Estimates for ideal, clean interfaces

With estimated r2SCAN+rVV10, we obtain for Mo(110)/Pt2Ge3(001) a work of separation of 3.6 J/m².
Calculations on I4/mmm TiH2(101) on Cmcm ZrSi2(010) with estimated r2SCAN+rVV10 yield a work of separation of 2.6 J/m².
With estimated r2SCAN+rVV10, we obtain for Ti2O(0001)/AlAs(111)A (remark: this method failed a lab check: work of separation) a work of separation of 2.9 J/m².
With estimated r2SCAN+rVV10, we obtain for SrHg(110)/InVO4(010) (remark: this method failed a lab check: work of separation) a work of separation of 2.2 J/m².
With estimated r2SCAN+rVV10, we obtain for BaSnO3(100)/NaHoS2(10-14) a work of separation of 1.8 J/m².
Calculations on HfW2(111)/ZrB12(111) with estimated r2SCAN+rVV10 yield a work of separation of 8.2 J/m².
Calculations on P42/mnm RuO2(100) on F-43m InSb(100) with estimated r2SCAN+rVV10 (remark: this method failed a lab check: work of separation) yield a work of separation of 1.3 J/m².
With estimated r2SCAN+rVV10, we obtain for RuS2(100)/Ag2ZnSnS4(001) a work of separation of 0.8 J/m².
Calculations on fcc Co(100)/Cs2S3(110) with estimated r2SCAN+rVV10 (remark: this method failed a lab check: work of separation) yield a work of separation of 1 J/m².
Calculations on Fm-3m TbAs(100) on P41212 TeO2(101) with estimated r2SCAN+rVV10 (remark: this method failed a lab check: work of separation) yield a work of separation of 1.2 J/m².
With estimated r2SCAN+rVV10, we obtain for Pm-3m ScAl3(110) on I-42d CuAlSe2(110) (remark: this method failed a lab check: work of separation) a work of separation of 1.6 J/m².
Calculations on SrRuO3(100)/HoMg(110) with estimated r2SCAN+rVV10 yield a work of separation of 4.4 J/m².
With estimated r2SCAN+rVV10, we obtain for tetragonal MoO2(100)/ScS(100) a work of separation of 1.8 J/m².
Calculations on R-3 BiI3(01-12) on F-43m ZnS(110) with estimated r2SCAN+rVV10 yield a work of separation of 0.2 J/m².
Calculations on GdScO3(100)/LaScO3(100) with estimated r2SCAN+rVV10 yield a work of separation of 2.9 J/m².
With estimated r2SCAN+rVV10, we obtain for TiGa3(112)/Ca2Ta2O7(100) (remark: this method failed a lab check: work of separation) a work of separation of 1.2 J/m².
Calculations on LiC(112)/BiOBr(001) with estimated r2SCAN+rVV10 yield a work of separation of 0.3 J/m².
Calculations on ZrSi(111)/Ni3B(001) with estimated r2SCAN+rVV10 yield a work of separation of 3.7 J/m².
Calculations on CoSi(111)/FePd(101) with estimated r2SCAN+rVV10 yield a work of separation of 3.4 J/m².
Calculations on Ti4O5(101)/Ta3N5(001) with estimated r2SCAN+rVV10 (remark: this method failed a lab check: work of separation) yield a work of separation of 3.2 J/m².
Calculations on Pd2Si(10-10)/rhombohedral BaTiO3(11-20) with estimated r2SCAN+rVV10 (remark: this method failed a lab check: work of separation) yield a work of separation of 1.3 J/m².
With estimated r2SCAN+rVV10, we obtain for CdF2(110)/CuAlS2(110) a work of separation of 1.5 J/m².
With estimated r2SCAN+rVV10, we obtain for P-6m2 LiPd(10-10) on I-42d AgAlTe2(110) (remark: this method failed a lab check: work of separation) a work of separation of 1.5 J/m².
With estimated r2SCAN+rVV10, we obtain for Fm-3m Ag(100) on Amm2 KNbO3(100) (remark: this method failed a lab check: work of separation) a work of separation of 0.4 J/m².
Calculations on Nb3B4(001)/BaO2(110) with estimated r2SCAN+rVV10 (remark: this method failed a lab check: work of separation) yield a work of separation of 4.5 J/m².
With estimated r2SCAN+rVV10, we obtain for TiAl(001)/V3Si(110) a work of separation of 4.4 J/m².
Calculations on Zr2Si(101)/MgPd(110) with estimated r2SCAN+rVV10 yield a work of separation of 2.6 J/m².
Calculations on NbAu2(11-20)/ZrPtGe(001) with estimated r2SCAN+rVV10 yield a work of separation of 3.3 J/m².
Calculations on Al(111)/LiGa(111) with estimated r2SCAN+rVV10 yield a work of separation of 1 J/m².
With estimated r2SCAN+rVV10, we obtain for Pm-3m VRh3(111) on Fm-3m Pd(100) a work of separation of 4.3 J/m².
With estimated r2SCAN+rVV10, we obtain for Sn(100)/NiF2(100) (remark: this method failed a lab check: work of separation) a work of separation of 0.5 J/m².
With estimated r2SCAN+rVV10, we obtain for P63/mmc ZrNi3(10-10) on P4/mmm BaNb4O6(100) a work of separation of 3.3 J/m².